# ML estimates (not simulated directly)

[ML-r2SCAN meta-GGA] Sc6Sn4Ru2Pt2S4O3 (I-4m2): unscreened plasma energy of free electrons = 2.63 eV
[ML-r2SCAN meta-GGA] HfPt8 (I4/mmm): reflectance (450 nm) = 58.1 %
[ML-r²SCAN+U] EuZnSn (Pnma): Curie Weiss temperature = 7 K
[ML-HSE06 hybrid DFT] Cl6Cs2CuNa (Fm-3m): predicted least direct gap with spin-orbit coupling = 1.47 eV
[ML-r2SCAN meta-GGA] GaGeNa5Si (P4/n): electron density of states mass = 0.61 m_e
[ML-r²SCAN+rVV10] BeGeTe2 (P4/mmm): cohesive energy = 3.21 eV/atom
[ML-r²SCAN+rVV10] Sr6As2PBr3 (C2/m): predicted least direct gap = 1.80 eV
[ML-r2SCAN meta-GGA] Cr4B (Pmmm): magnetisation = 0.004 T
[ML-r2SCAN meta-GGA] O10SnTa2Te (P1): electron polaron mass = 1.15 m_e
[ML-r2SCAN meta-GGA] Fe11Ga3Mn2 (P4/mmm): universal anisotropy index = 5.7
[ML-r2SCAN meta-GGA] O4SnTi (I4_1md): highest polar longitudinal frequency = 778 cm-1
[ML-r²SCAN+rVV10] GeO8S2 (C2/c), neutral S vacancy, in the sulfur-rich limit: change of net moment = 0.35 μB
[ML-r2SCAN meta-GGA] CoPaPr (P-62m): interband ε2 (1 eV) = 49.0
[ML-r2SCAN meta-GGA] AgCaPtSi2 (P4/nmm): formation energy with spin-orbit coupling = -0.66 eV/atom
[ML-r2SCAN meta-GGA] HfNiAl2 (I4/mmm), neutral Hf vacancy: change of the net moment by a vacancy = 0.003 μB
[ML-r2SCAN meta-GGA] Ca3Cu2Fe4 (C2/m): rms Fermi velocity = 2.77 ×10⁵ m/s